Approximate values from a learned model:

When F on Se's site in Y2OSe2 (space group P21/c) is calculated with ML-HSE (remark: further charges may be stable), the transition level above valence band (+1/0) is 2.98 eV.
We ran ML-r²SCAN on ZrO2 covered by crystalline Ta3YN4 (remark: a learned potential made the glass; this method failed a lab check) and found that its effective work function is 3.68 eV.